Compound	Symmetry	Theory	Imaginary dielectric function ε2 (interband only) at 2 eV
CaAl2Hg	P-1	ML-r²SCAN	29.7